A fitted model's guesses for materials that may not exist.

[ML-r2SCAN+rVV10 with HSE06 band edges] monoclinic CdAgScSe3 (No. 11), antisite Sc on the Cd sublattice (remark: further charges may be stable): donor level (+/0) above E_v = 1.4 eV
[ML-r2SCAN with HSE06 band edges] monoclinic AlP3O9 (aluminum metaphosphate) (No. 5), Si-for-Al substitution (remark: further charges may be stable): donor level (+/0) above E_v = 6.0 eV
[ML-r2SCAN+rVV10 with HSE06 band edges] rhombohedral TiW2O8 (No. 146), Cl-for-O substitution (remark: further charges may be stable): donor level (+/0) above E_v = 3.5 eV
[ML-DD-RSH-CAM] tetragonal BeSiAs2 (No. 122), Sb-for-Si substitution (remark: further charges may be stable): donor level (+/0) above E_v = 1.5 eV
[ML-DFT-HSE06] cubic perovskite strontium metasilicate, F-for-O substitution (remark: further charges may be stable): donor level (+/0) above E_v = 4.8 eV
[ML-r2SCAN+rVV10 with HSE06 band edges] ThNBr (P4/nmm), interstitial Br (remark: further charges may be stable): donor level (+/0) above E_v = 1.2 eV
[ML-DD-RSH-CAM] triclinic Nd3GdY6Al2O18 (No. 2), Nd self-interstitial (remark: further charges may be stable; 4f levels left out): donor level (+/0) above E_v = 6.1 eV
[ML-r2SCAN+rVV10 with HSE06 band edges] SrS (Fm-3m), Cl on S's site (remark: further charges may be stable): donor level (+/0) above E_v = 3.4 eV
[ML-DFT-HSE06] monoclinic ZrS3 (zirconium trisulfide) (No. 11), P-for-S substitution (remark: further charges may be stable): donor level (+/0) above E_v = 1.1 eV
[ML-r2SCAN with HSE06 band edges] orthorhombic Sr2SiS4 (No. 62), antisite Si on the S sublattice (remark: further charges may be stable): donor level (+/0) above E_v = 1.9 eV
[ML-DFT-HSE06] monoclinic Li2BaMgTe3 (No. 12), Cr-for-Te substitution (remark: further charges may be stable): donor level (+/0) above E_v = 1.0 eV
[ML-r2SCAN with HSE06 band edges] orthorhombic Mg2HfS4 (No. 62), antisite Hf on the Mg sublattice (remark: further charges may be stable): donor level (+/0) above E_v = 2.6 eV